Estimates, from a fitted model

For each compound: ML-estimated linear coefficient of thermal expansion [×10⁻⁶ K⁻¹]; ML-estimated bulk modulus [GPa]; ML-estimated Debye temperature [kelvins]; ML-estimated thermal conductivity [W/(cm K)]; ML-estimated volume per atom [Å³/atom]
CoGeSb₂Se₅ = 14.0 37.9 200 0.0098 23.8
TlBi₅O₈ = 14.9 42.9 200 0.0100 17.60
Sr3Bi2 = 18.1 33.6 160 0.0102 38.3
Ni₅Mg₂C₃ = 11.8 154 380 0.185 10.46
Nb₀.₉₃Zr₀.₀₇ = 7.7 168 260 0.252 18.38
SiRh₂ = 10.8 226 370 0.132 13.10
TiTaTlC = 8.8 164 320 0.250 15.33
VFeS₄ = 13.7 52 350 0.0476 17.58